Compound	Symmetry	Case	Functional	Remark	Valence band maximum below the vacuum level [eV]
SrMgB2C4	P2_1, No. 4	(110) facet, from the bulk band edges	ML-r2SCAN meta-GGA	-	2.95
InAlSnO5	P2_1/c, No. 14	(001) facet, from the bulk band edges	ML-HSE06 hybrid DFT	-	8.25
CoSiO3	Pbam	(100) surface, from the bulk band edges	ML-HSE06 hybrid DFT	-	6.15
Sr2CuGaO3S	P4/nmm, No. 129	(101) facet, from the bulk band edges	ML-r2SCAN meta-GGA	-	3.51
Rb2Ba2Ge3RhO9	P2_12_12_1, No. 19	(120) facet, from the bulk band edges	ML-HSE06 hybrid DFT	-	4.28
CdSnSe2	P3m1, No. 156	(11-20) facet, from the bulk band edges	ML-HSE06 hybrid DFT	-	5.28
YSbO4	P21/c	(110) surface, from the bulk band edges	ML-r2SCAN meta-GGA	-	7.51
CaSiSe3	P2_1/c, No. 14	(10-2) facet, from the bulk band edges	ML-HSE06 hybrid DFT	-	6.07
rhombohedral double perovskite Ba2BiTaO6	-	(10-11) facet, from the bulk band edges	ML-HSE06 hybrid DFT	-	3.62
AgBi3O5	Pna2_1, No. 33	(010) facet, from the bulk band edges	ML-r2SCAN meta-GGA	-	5.14
BaCuU2O7	Ama2, No. 40	(120) facet, from the bulk band edges	ML-r2SCAN meta-GGA	-	4.53
ZnCrO(PO4)	C2/c, No. 15	(010) facet, from the bulk band edges	ML-HSE06 hybrid DFT	-	7.35
La3BiSe3	P2_13, No. 198	(110) facet, from the bulk band edges	ML-HSE06 hybrid DFT	-	4.42
LaBiNiGeO6	R3, No. 146	(10-11) facet, from the bulk band edges	ML-r2SCAN+U	-	5.51
Er(TeO3)Cl	Pnma, No. 62	(001) facet, from the bulk band edges	ML-HSE06 hybrid DFT	4f levels left out	7.88
RbLa(SeO3)Cl2	P-1, No. 2	(011) facet, from the bulk band edges	ML-HSE06 hybrid DFT	-	7.76